# Machine-learning estimates for materials that may not exist (not first-principles results)

crystalline Ru$_3$Ir on amorphous HfO$_2$ / ML-r2SCAN meta-GGA (remark: a learned potential made the glass; this method failed a lab check) / effective work function of the metal on the dielectric 4.68 eV
Ga$_2$AsSb(001) contacted by Tb / ML-r2SCAN meta-GGA / interfacial energy -3.40 J/m^2
HgLi$_2$SiSe$_4$ in I$\bar{4}$2m, no. 121, Li–Hg exchange defect, charge: 0 / ML-r2SCAN+rVV10 / formation energy of a close antisite pair 0.38 eV
(100) InAgGeSe$_4$ surface in I$\bar{4}$, no. 82, from the bulk band edges / ML-HSE06 hybrid DFT / IP 6.79 eV
amorphous In77Mo23 oxide / ML-r2SCAN+rVV10 (remark: a learned potential made the glass) / mass density 6.66 g/cm^3
TiMgFr$_3$Br$_9$ in P3m1, no. 156 / ML-DD-r2SCANH with spin-orbit coupling / predicted bandgap energy 3.76 eV
Fm-3m CoSi2(110) on I4/mmm In(101) / ML-r2SCAN+rVV10 (remark: this method failed a lab check) / work of separation 1.84 J/m^2
WSn$_3$Ag$_2$Ca$_6$S$_{16}$ in P222$_1$, no. 17 / ML-r2SCAN+rVV10 / heat of formation -1.27 eV atom⁻¹
Nb2SiTe4 in P21/c, P on Te's site / ML-r2SCAN+rVV10 with HSE06 band edges (remark: further charges may be stable) / transition level ε(0/-) measured from the VBM 0.08 eV
yttrium niobate (YNbO$_4$) in I4$_1$/a, no. 88, W$_{\mathrm{Nb}}$ defect / ML-HSE06 hybrid DFT (remark: further charges may be stable) / transition level ε(+/0) measured from the VBM 4.05 eV
AuOs on amorphous HfO$_2$ / ML-r2SCAN meta-GGA (remark: a learned potential made the glass; this method failed a lab check) / effective work function of the metal on the dielectric 4.66 eV
RbCl(100) contacted by LuIr$_2$(110) / ML-r2SCAN+rVV10 with HSE06 band edges (remark: this method failed a lab check) / φ$_{Bn}$ 1.33 eV